| formula | functional | remark | valence band step from the second layer to the first layer [eV] |
|---|---|---|---|
| junction between In₀.₅₆₂₅Ga₀.₄₃₇₅As₀.₅₆₂₅P₀.₄₃₇₅ and InAlAs (81.25% In), strained to In₀.₆₂₅Al₀.₃₇₅As (001) | ML-HSE06 + SOC | this method failed a lab check | -0.03 |
| junction between AlAsP (75% P) and InGaAs (18.75% In), strained to GaAs (001) | ML-HSE06 + SOC | this method failed a lab check | -0.89 |
| Al0.875Ga0.125As0.5Sb0.5/InP on InP(110) | ML-HSE06 + SOC | this method failed a lab check | 0.48 |
| junction between Al₀.₅₆₂₅Ga₀.₄₃₇₅As₀.₃₇₅Sb₀.₆₂₅ and InAlAs (93.75% In), strained to GaAs (110) | ML-HSE06 + SOC | this method failed a lab check | 0.24 |
| In0.75Al0.25As/In0.5Al0.5As0.75Sb0.25 on GaSb(110) | ML-HSE06 + SOC | this method failed a lab check | -0.11 |
| junction between InGaAs (43.75% In) and AlAsSb (56.25% Sb), strained to In₀.₅₆₂₅Al₀.₄₃₇₅P (001) | ML-HSE06 + SOC | this method failed a lab check | -0.13 |
| junction between GaP and AlGaAs (56.25% Al), strained to GaAs₀.₆₂₅P₀.₃₇₅ (001) | ML-HSE06 + SOC | this method failed a lab check | -0.13 |
| junction between AlPSb (62.5% Sb) and InSb, strained to GaAs (001) | ML-HSE06 + SOC | this method failed a lab check | -1.14 |